Output of a DFT surrogate (not simulated directly).

ML-r²SCAN+rVV10 with HSE06 band edges predicts that a cubic KNiF$_{3}$(100)/monoclinic LuNbO$_{4}$(010) junction has a valence-band offset (KNiF$_{3}$ minus LuNbO$_{4}$) of 0.15 eV.

ML-r²SCAN+rVV10 with HSE06 band edges predicts that a hexagonal InGaO$_{3}$(0001)/rhombohedral La$_{2}$GeI$_{2}$(0001) junction, fit 2 has a valence-band offset (InGaO$_{3}$ minus La$_{2}$GeI$_{2}$) of -2.99 eV.

ML-r²SCAN+rVV10 with HSE06 band edges predicts that Fm-3m CsF(110) on P3221 SiO2(10-10) has a valence-band offset (CsF minus SiO$_{2}$) of 1.02 eV.

ML-r²SCAN+rVV10 with HSE06 band edges gives Pnma Sb2S3(100) on Cmc21 BaZnF4(010) a valence-band offset (Sb$_{2}$S$_{3}$ minus BaZnF$_{4}$) of 3.44 eV.

ML-r²SCAN+rVV10 with HSE06 band edges predicts that a cubic BP(100)/monoclinic TiS$_{3}$(001) junction has a valence-band offset (BP minus TiS$_{3}$) of -0.11 eV.

ML-r²SCAN+rVV10 with HSE06 band edges gives I-42d AgInS2(110) on Fm-3m CaF2(111) a valence-band offset (AgInS$_{2}$ minus CaF$_{2}$) of 4.33 eV.

ML-r²SCAN+rVV10 with HSE06 band edges gives I41/a BaMoO4(001) on P212121 GeF2(011) a valence-band offset (BaMoO$_{4}$ minus GeF$_{2}$) of -1.24 eV.

ML-r²SCAN+rVV10 with HSE06 band edges predicts that a cubic AlAs(110)/monoclinic ZrO$_{2}$(110) junction has a valence-band offset (AlAs minus ZrO$_{2}$) of 3.23 eV.

ML-r²SCAN+rVV10 with HSE06 band edges gives a tetragonal BaTiO$_{3}$(110)/wolframite InNbO$_{4}$(110) junction, fit 2 a valence-band offset (BaTiO$_{3}$ minus InNbO$_{4}$) of 0.66 eV.

ML-r²SCAN+rVV10 with HSE06 band edges gives an orthorhombic KAs(001)/tetragonal WO$_{3}$(001) junction a valence-band offset (KAs minus WO$_{3}$) of 2.02 eV.

ML-r²SCAN+rVV10 with HSE06 band edges gives F-43m InAs(111)A on P42/mnm SnO2(110), fit 2 a valence-band offset (InAs minus SnO$_{2}$) of 2.91 eV.

ML-r²SCAN+rVV10 with HSE06 band edges predicts that an orthorhombic KAs(001)/cubic AlAs(110) junction has a valence-band offset (KAs minus AlAs) of 1.64 eV.